Estimates, from a fitted model

For each compound: ML-estimated highest phonon frequency [cm^-1]; ML-estimated average atomic volume [Å³/atom]; ML-estimated characteristic Debye temperature [kelvin]; ML-estimated enthalpy of formation [eV/atom]; ML-estimated bulk modulus [GPa]
cubic Sb₀.₈₉Ge₀.₁₁ (Fd-3m) 168, 29.2, 194, -0.01, 39.7
Na2ZrGa2Ag2Se7 278, 24.3, 194, -0.92, 36.0
HoPt₀.₂Au₁.₈ 182, 20.0, 210, -0.85, 116
I2 O1 Ru1 622, 24.5, 170, -0.56, 38.0
Mg0.41Ni0.59O 511, 9.21, 701, -2.01, 176
NbCu3O8 799, 12.08, 384, -1.14, 67
cubic CaSe₀.₈O₀.₂ (Fm-3m) 293, 23.6, 316, -2.42, 57
Ca1 H9 Re1 2088, 9.06, 371, -0.20, 29.4
CuS2N3 1344, 16.15, 241, 0.48, 17.7
C10 Pd1 Rb2 Si1 2374, 17.81, 289, 0.15, 39.7
B4 Fe3 Gd1 S12 875, 17.64, 339, -0.80, 61
TmSbPd 174, 22.5, 269, -1.19, 100
BaMnH9 2015, 9.97, 346, -0.18, 27.2
Hf₀.₉₈Zr₀.₀₂SiO₄ 1019, 10.75, 621, -3.57, 248
Ag2 I6 Ir1 176, 33.4, 111, -0.23, 20.4
Gd2V2O7 735, 11.69, 483, -3.18, 191